Estimates, from a fitted model

compound | ML-estimated linear thermal expansivity [10⁻⁶/K]
RbBa2Nb3O10 is 11.9
Ca3PrAlN4 is 11.1
Al0.01Cu2Ge0.99Se3 is 9.4